Predictions of a model fitted to DFT (not simulated directly).

Q: What does ML-r2SCAN give for Cu10LaMgO18Zn4 (P-1)?
A: The density is 6.05 g/cm^3.

Q: What does ML-r2SCAN give for CsLaO6Ti2 (Pm-3m)?
A: The density is 5.91 g/cm^3.